# A fitted model's guesses for possibly hypothetical materials (not first-principles results)

Formula; Space group; Method; Remark; Top optical phonon [cm-1]
Mn4ZnSnC2; #187; ML-r²SCAN; without LO-TO splitting; 619
MgCd2Te3; #136; ML-r2SCAN+rVV10; without LO-TO splitting; 267
Sc3AlSi2; P4mm; ML-r²SCAN; without LO-TO splitting; 386
MgHg2CdTe4; #121; ML-r²SCAN; without LO-TO splitting; 246
Fe(OCN)2; #12; ML-r2SCAN+rVV10; without LO-TO splitting; 2195
Ni2VPb; #65; ML-r²SCAN; without LO-TO splitting; 281
TiCoP; Pnma; ML-r²SCAN; without LO-TO splitting; 442
Ti2HfO6; #60; ML-HSE; without LO-TO splitting; 851
Sr2Ti7O16; #148; ML-r²SCAN; without LO-TO splitting; 800
Bi4SiTe7; P-3m1; ML-r²SCAN; without LO-TO splitting; 202
TbGaF6; #225; ML-r²SCAN; without LO-TO splitting; 630
Ba9Zn8Ga9Pd6; #12; ML-r²SCAN; without LO-TO splitting; 220